| Compound | Theory | Remark | Hole barrier from the first layer into the second [eV] |
|---|---|---|---|
| In0.8125Ga0.1875As/In0.3125Al0.6875As on GaAs(001) | ML-HSE06 + spin-orbit coupling | this method failed a lab check | 0.5 |